Machine-learning estimates, not calculations

With surrogate HSE06, we obtain for a defect pair of sulfur incorporated on the oxygen sublattice and silicon incorporated on the hafnium sublattice in ordered Hf$_{0.5}$Zr$_{0.5}$O$_2$ (#7) (modeled as an ordered alloy) a binding energy ((S$_{\mathrm{O}}$–Si$_{\mathrm{Hf}}$)$^{-}$ formed from S$_{\mathrm{O}}^{0}$ + Si$_{\mathrm{Hf}}^{-}$, positive means attraction) of 1.11 eV.
With ML-estimated r²SCAN, we obtain for Mn migration by the vacancy mechanism in BAs (F-43m) (zinc-blende, on B's site, paired with a vacancy of B, charge -2) a migration barrier of 3.41 eV.
Calculations on La on Zr's site next to Zn on Zr's site in monoclinic ZrO2 (P21/c) with ML-predicted HSE06 yield a binding energy (neutral pair from neutral constituents, positive means attraction) of 1.44 eV.
Calculations on a defect pair of germanium incorporated on the yttrium sublattice and sulfur incorporated on the oxygen sublattice in cubic Y$_2$O$_3$ with ML-HSE06 (remark: shallow levels aren't counted) yield a trap level E$_t$ − E$_v$ (-/2-) of 5.07 eV.
With surrogate HSE06, we obtain for a defect pair of chlorine incorporated on the sulfur sublattice and tungsten incorporated on the molybdenum sublattice in 2H-MoS$_2$ a binding energy ((Cl$_{\mathrm{S}}$–W$_{\mathrm{Mo}}$)$^{0}$ formed from Cl$_{\mathrm{S}}^{0}$ + W$_{\mathrm{Mo}}^{0}$, positive means attraction) of 0.06 eV.
With ML-HSE06, we obtain for a defect pair of phosphorus incorporated on the nitrogen sublattice and the potassium interstitial in BN (#216) a binding energy ((P$_{\mathrm{N}}$–K$_{\mathrm{i}}$)$^{+}$ formed from P$_{\mathrm{N}}^{0}$ + K$_{\mathrm{i}}^{+}$, positive means attraction) of 0.03 eV.
Calculations on a defect pair of the chromium interstitial and the iron interstitial in baddeleyite-type HfO$_2$ with ML-HSE06 (remark: shallow levels aren't counted) yield a trap level E$_t$ − E$_v$ (5+/4+) of 1.53 eV.
With ML-estimated HSE06, we obtain for a defect pair of carbon incorporated on the tungsten sublattice and titanium incorporated on the tungsten sublattice in 2H-WS$_2$ a binding energy ((C$_{\mathrm{W}}$–Ti$_{\mathrm{W}}$)$^{0}$ formed from C$_{\mathrm{W}}^{0}$ + Ti$_{\mathrm{W}}^{0}$, positive means attraction) of 0.42 eV.
Calculations on interstitial C next to interstitial vanadium (V, which isn't a vacancy) in anatase TiO2 (I41/amd) with ML-estimated HSE06 yield a binding energy (neutral pair from neutral constituents, positive means attraction) of 1 eV.
Calculations on a defect pair of chlorine incorporated on the carbon sublattice and strontium incorporated on the carbon sublattice in 4H-SiC with ML-estimated HSE06 (remark: shallow levels aren't counted) yield a trap level E$_t$ − E$_v$ (0/-) of 2.71 eV.
With surrogate HSE06, we obtain for a defect pair of arsenic incorporated on the oxygen sublattice and calcium incorporated on the silicon sublattice in low quartz (SiO$_2$) (remark: shallow levels aren't counted) a trap level E$_t$ − E$_v$ (2+/+) of 1.53 eV.
With surrogate HSE06, we obtain for Ba on Si's site next to S on Si's site in diamond cubic Si (Fd-3m) (remark: shallow levels aren't counted) a trap level E$_t$ − E$_v$ (+/0) of 0.46 eV.
With ML-HSE06, we obtain for Be on Al's site next to Zn on Al's site in α-Al2O3 (R-3c) (remark: shallow levels aren't counted) a trap level E$_t$ − E$_v$ (2+/+) of 0.19 eV.
Calculations on a vacancy of Cu next to interstitial Co in Cu2O (Pn-3m) with surrogate HSE06 (remark: shallow levels aren't counted) yield a trap level E$_t$ − E$_v$ (+/0) of 1.38 eV.
With surrogate HSE06, we obtain for a defect pair of an oxygen substitutional and a rhenium substitutional in cubic diamond (C) a binding energy ((O$_{\mathrm{C}}$–Re$_{\mathrm{C}}$)$^{-}$ formed from O$_{\mathrm{C}}^{-}$ + Re$_{\mathrm{C}}^{0}$, positive means attraction) of 6.41 eV.
Calculations on migration of the nickel interstitial in AlN (q = +1) with ML-predicted r²SCAN yield a migration barrier of 1.02 eV.